To the reader: each result here is what a machine-learned model estimates the named functional would give, not a calculation or measurement. Some random noise has been added.

With exchange and correlation described by ML-estimated r2SCAN, the dopant segregation energy for one Mn atom in an interstitial position located at the Si(001)/amorphous Y0.8Sr0.2O1.4 boundary (remark: an idealized interface; a learned potential made the glass) is about 0.4 eV.
Using ML-estimated r2SCAN, we find that the interface segregation energy for an extra Cl atom between lattice sites placed at the Lu3Si5-on-Ge(110) interface (remark: an idealized interface) is -4.27 eV.
In this work, the segregation energy per dopant atom for an interface between amorphous Hf0.5Zr0.5O1.45N0.36 and Si(001) containing As on a host lattice site (remark: an idealized interface; a learned potential made the glass) at the ML-estimated r2SCAN level is -0.5 eV.
For interstitial W at the interface of Lu on Si(110) (remark: an idealized interface), ML-estimated r2SCAN gives the energy of segregation (dopant at the optimal interface site minus dopant in the semiconductor) as -3.40 eV.
System: Zr5Ge3 on Si(001) with one Sb atom in place of a host Si atom at the interface (remark: an idealized interface); functional: ML-estimated r2SCAN; bulk-to-interface segregation energy: -0.6 eV.
